# Properties predicted by machine learning for possibly hypothetical materials

Within ML-r2SCAN, lutetium niobium zinc oxide (Lu₃Nb₂ZnO₁₀) (R3m) is found to have a formation enthalpy of -3.15 eV/atom.
Within ML-r2SCAN+rVV10, aluminum indium bismuth selenide (AlIn₃Bi₄Se₁₂) (P4/n) is found to have a formation enthalpy of -0.55 eV/atom.